Predictions of a model fitted to DFT for real and hypothetical materials.

1. RhLaO₃(112̄0) slab (R3̄c): ML-RPBE energy of carbon adsorption with the revised Perdew–Burke–Ernzerhof (RPBE) functional 2.69 eV